Crystal  Space group  Case  Theory  Remark  Result
Pt3CuAu2  P-3m1  -  ML-r2SCAN  -  plasma frequency 6.95 eV
CuAu (101) deposited on LaScO3 (010) (orthorhombic perovskite type)  -  -  ML-r²SCAN+rVV10 with HSE06 band edges  -  electron barrier 3.55 eV
BaSi4O9  P-6c2  -  ML-r2SCAN  -  electronic permittivity 2.80
RbFe3Ge3As2H2O14  P-1  -  ML-r²SCAN+U and HSE06  -  static dielectric constant 7.1
SmTiGe  P4/nmm  (100)-oriented surface  an ML model of the study of adsorption in HSE06 (starting from r²SCAN's structures)  -  adsorption energy of CO by HSE06 -2.71 eV
SiC  F-43m  Si-site As (AsSi)  an ML model of the study of a defect (r²SCAN, against HSE06's band edges)  further charges may be stable  defect's formation energy in mid-gap, under the growth that favours it 1.05 eV
amorphous Ge26As22Si52  -  -  ML-r²SCAN+rVV10  a learned potential made the glass  formation energy 0.11 eV/atom
RbY18Au38  P4/mmm  -  ML-r2SCAN  -  resistivity at 300 K 26.0 μΩ cm
Pnma PbCl2(100) on I4/mmm Ba3In2O6(001)  -  -  ML-r²SCAN+rVV10 with HSE06 band edges  -  valence offset (film less substrate) -1.36 eV
AuGeTeO6  C2/c  Te antisite on the Ge site (TeGe)  an ML model of the study of a defect (r²SCAN, against HSE06's band edges, with one trapped carrier's self-interaction removed)  further charges may be stable  defect's formation energy in mid-gap, under the growth that favours it 0.88 eV
LuCu  Pnma  (101) surface  ML-RPBE  -  adsorption energy of N by RPBE -1.88 eV
La2Pd5Al3  Ibam  -  ML-r2SCAN  -  plasma frequency 2.96 eV